Values estimated by a neural network for known or invented materials (not calculations).

[ML-r2SCAN] orthorhombic ZnHg2S3 (Imm2): ε∞ (r2SCAN) = 8